Machine-learning estimates, not calculations

ML-estimated DFT-HSE06 run on m-HfO₂, Li_Hf–C_O pair finished: binding energy ((C_O–Li_Hf)⁻¹ from C_O⁺² + Li_Hf⁻³, energy released on pairing) = 2.97 eV
ML-predicted DFT-HSE06 run on GaAs in F-43m, Ta migration by the interstitial mechanism, zinc-blende, charge +4 finished: migration barrier = 2.07 eV
ML-estimated DFT-HSE06 run on rutile GeO₂ in P4₂/mnm, Y_Ge–Te_O pair finished: binding energy ((Te_O–Y_Ge)⁻¹ from Te_O⁰ + Y_Ge⁻¹, energy released on pairing) = 0.27 eV
surrogate DFT-HSE06 run on C in Fd3̄m, Clᵢ–As_C pair finished: binding energy (Fermi level at the valence band maximum, energy released on pairing) = -1.17 eV
ML-DFT-r2SCAN run on Si3N4 in P63/m, La migration by the interstitial mechanism, β-phase, charge +1 finished: migration barrier = 0.33 eV
ML-estimated DFT-HSE06 run on MgO, Clᵢ–Se_O pair finished: binding energy ((Se_O–Clᵢ)⁺¹ from Se_O⁰ + Clᵢ⁺¹, energy released on pairing) = 0.56 eV
surrogate DFT-HSE06 run on alpha-quartz SiO₂ in P3₂21, Lu_Si–C_Si pair finished: binding energy (Fermi level at the conduction band minimum, energy released on pairing) = 0.69 eV
surrogate DFT-HSE06 run on C-type Y₂O₃, Ti_Y–F_O pair finished: binding energy ((F_O–Ti_Y)⁻² from F_O⁻¹ + Ti_Y⁻¹, energy released on pairing) = 0.05 eV
surrogate DFT-HSE06 run on wurtzite ZnO in P63mc, Zn on O's site next to interstitial Cu finished: binding energy (neutral pair from neutral constituents, energy released on pairing) = 0.77 eV
ML-predicted DFT-HSE06 run on HfSiO₄ in I4₁/amd, Ti_Hf–Na_Si pair finished: binding energy (neutral pair from neutral constituents, energy released on pairing) = 1.06 eV
ML-DFT-HSE06 run on SiGe in F4̄3m, Beᵢ diffusion, ordered zinc-blende, neutral charge state finished: migration barrier = 0.7 eV
estimated DFT-HSE06 run on rutile SnO₂, Naᵢ–Mo_Sn pair (remark: shallow levels aren't counted) finished: trap level Et − Ev (+3/+2) = 1.69 eV